Neural-network predictions for real and hypothetical materials

rhombohedral Zn8Sn7VF48 in R-3 by ML-HSE06 hybrid DFT -> predicted bandgap 3.38 eV
tetragonal Ca4Bi2Te in I-42d by ML-r²SCAN+rVV10 -> bulk modulus 37.8 GPa
hexagonal TbFe6Ge4 in P-6m2 by ML-r²SCAN, quasi-harmonic to first order -> r2SCAN-calculated average linear thermal expansivity at T = 300 K 12.5 ppm/°C
(100)-oriented cubic InMo2 surface in Fd-3m by ML-RPBE -> O adsorption energy (RPBE) -0.95 eV
tetragonal Tl2HgGeS4 in I-42m by ML-r²SCAN+rVV10 -> effective mass of holes 0.70 m0
triclinic BeSi7B55As7 in P1 by ML-r²SCAN+rVV10 -> predicted bandgap 1.99 eV
ZnO(10-10) with a PdSn3 overlayer by ML-r2SCAN meta-GGA -> interfacial energy 0.86 J m⁻²
Y3Cd2Po2P9Pt6 in P-1, Se on P's site by ML-DD-RSH-CAM (remark: further charges may be stable) -> (+/0) level relative to the valence band maximum 0.59 eV
Ag in Fm-3m, dilute Bi solute by ML-r2SCAN meta-GGA -> ΔH_sol (elemental solute reference) 0.58 eV
tetragonal La2AgAu4Ge3 in P-4m2 by ML-r2SCAN meta-GGA -> E_form -0.61 eV atom⁻¹
CrZr3Os4 in I4/mmm, (001) surface by ML-r2SCAN meta-GGA -> γ_surf 2.71 J m⁻²
monoclinic ZnInSiAs3 in Cm, Te incorporated on the As sublattice (Te_{As}), under the most favorable growth conditions for the defect by ML-r²SCAN+rVV10 with HSE06 band edges (remark: further charges may be stable) -> E_form (EF at midgap) 0.64 eV